Rough figures, taken from calculations and perturbed at random

Ga on Al's site next to interstitial Cu in alpha-Al2O3 (R-3c) was studied in approximate HSE06, where its complex binding energy for total charge +3 equals 0.04 eV.
A V_Al vacancy next to an extra, interstitial hydrogen atom in rhombohedral LaAlO3 was studied in approximate HSE06 (remark: the host may rearrange around v_Al–H_i(+2); the host may rearrange around v_Al(+1)), where its pair binding energy (v_Al(+1) + H_i(+1) → v_Al–H_i(+2)) equals 1.33 eV.
Within approximate HSE06, Cl on the O sublattice immediately neighbouring the F-on-O substitution in wurtzite ZnO is found to have a reaction energy gain for Cl_O(+1) + F_O(+1) → Cl_O–F_O(+2) of -0.04 eV.
The B_C-N_C complex in 4H-SiC was studied in approximate HSE06, where its binding energy (positive if they attract) (Fermi level at the valence band's top) equals -0.23 eV.
C on Si's site next to a vacancy of Si in beta-Si3N4 was studied in approximate HSE06 (remark: C_Si–v_Si(+2) can rearrange into a lower defect; the host may rearrange around C_Si–v_Si(+2); C_Si–v_Si can rearrange into a lower defect; v_Si can rearrange into a lower defect), where its binding energy of the complex formed via C_Si(+1) + v_Si(0) + h⁺ → C_Si–v_Si(+2) equals 2.85 eV.
A nearest-neighbor pair of interstitial fluorine and iron replacing a gallium atom in wurtzite GaN was studied in approximate HSE06 (remark: Fe_Ga–F_i can rearrange into a lower defect; F_i can rearrange into a lower defect), where its energy released by the reaction Fe_Ga(0) + F_i(-1) → Fe_Ga–F_i(-1) equals 0.51 eV.
Within approximate HSE06, interstitial C beside As in place of one Si atom in diamond cubic Si is found to have a stabilization energy of the pair in As_Si(+1) + C_i(0) → As_Si–C_i(+1) of 0.4 eV.
The first-neighbour pair formed by the Y-on-Hf substitution and a single In atom replacing Hf in monoclinic HfO2 was studied in approximate HSE06 (remark: the host may rearrange around In_Hf–Y_Hf(0); the host may rearrange around In_Hf(+1); the host may rearrange around Y_Hf(+1)), where its binding energy with the Fermi level at the host's own trapped hole's level equals 0.76 eV.